formula, space group, system, functional, CV [MJ/(m³ K)]
monoclinic Y2PbTe4, Pc, for T = 300 K, ML-r2SCAN meta-GGA, 1.17